Within ML-r²SCAN+rVV10, Au4Te2S3 (Amm2, orthorhombic) is found to have an interband imaginary permittivity ε″ at 1 eV of 7.